PdZnAl$_2$ [Cmcm, orthorhombic] was studied in ML-r²SCAN, where its E$_{ZPE}$ equals 35.6 meV per atom. Within ML-r²SCAN, CaZnNi2O4 [Cmcm] is found to have an E$_{ZPE}$ of 59.1 meV per atom. Within ML-r²SCAN, KNa$_9$TlInO$_8$ [Cc, monoclinic] is found to have an E$_{ZPE}$ of 46.1 meV per atom. Within ML-r²SCAN+U, LiUO$_3$ [Pnma, orthorhombic] is found to have an E$_{ZPE}$ of 57.8 meV per atom. Within ML-r²SCAN, C$_{11}$H$_{10}$BrNO$_2$ [P2$_1$, monoclinic] is found to have an E$_{ZPE}$ of 206 meV per atom. Cd$_3$As$_4$P$_2$H$_6$O$_{21}$ [C2/c, monoclinic] was studied in ML-r²SCAN, where its E$_{ZPE}$ equals 118 meV per atom. Within ML-r²SCAN+U, Li$_4$CoSbO$_6$ [C2, monoclinic] is found to have an E$_{ZPE}$ of 75 meV per atom. Within ML-r²SCAN+rVV10, TlBiO$_2$ [R$\bar{3}$m, rhombohedral] is found to have an E$_{ZPE}$ of 37.1 meV per atom. Within ML-r²SCAN+rVV10, SrCa$_2$MgCdSb$_6$ [I$\bar{4}$2d, tetragonal] is found to have an E$_{ZPE}$ of 21.1 meV per atom. CrInF$_6$ [R$\bar{3}$, rhombohedral] was studied in ML-r²SCAN+U, where its E$_{ZPE}$ equals 56.4 meV per atom. Within ML-r²SCAN+rVV10, Ba5P3 [P63/mcm] is found to have an E$_{ZPE}$ of 20.6 meV per atom. Within ML-r²SCAN, Si$_3$GeS$_7$ [I$\bar{4}$2d, tetragonal] is found to have an E$_{ZPE}$ of 51.8 meV per atom. Within ML-r²SCAN, Ca$_2$Ho$_3$TmTe$_8$ [Pnma, orthorhombic] is found to have an E$_{ZPE}$ of 19.3 meV per atom. BaCaMgAsP [Cmc2$_1$, orthorhombic] was studied in ML-r²SCAN+rVV10, where its E$_{ZPE}$ equals 31.9 meV per atom. K$_4$TiSiBiF$_{15}$ [P2$_1$2$_1$2$_1$, orthorhombic] was studied in ML-r²SCAN, where its E$_{ZPE}$ equals 51.1 meV per atom. Within ML-r²SCAN, La$_3$Al$_2$Nd$_2$ [Immm, orthorhombic] is found to have an E$_{ZPE}$ of 20.6 meV per atom. Within ML-r²SCAN+rVV10, orthorhombic ZnSrBaSb2 [Cmc21] is found to have an E$_{ZPE}$ of 18.9 meV per atom. Mo3AlC [Pm-3m] was studied in ML-r²SCAN, where its E$_{ZPE}$ equals 52.2 meV per atom. Within ML-r²SCAN, Na$_2$FeNiSb$_2$ [P$\bar{3}$m1, trigonal] is found to have an E$_{ZPE}$ of 25.6 meV per atom. Within ML-r²SCAN+U, MnHfO4 [P2/c] is found to have an E$_{ZPE}$ of 74.2 meV per atom. La$_2$Cu$_3$TePd$_{18}$ [P6$_3$/mmc, hexagonal] was studied in ML-r²SCAN, where its E$_{ZPE}$ equals 23.7 meV per atom. Within ML-r²SCAN, GaCrO$_3$ [R3c, rhombohedral] is found to have an E$_{ZPE}$ of 75 meV per atom. Within ML-r²SCAN, CScO3 [Pnma] is found to have an E$_{ZPE}$ of 102 meV per atom. WRh3 [P2/m] was studied in ML-r²SCAN, where its E$_{ZPE}$ equals 31.0 meV per atom.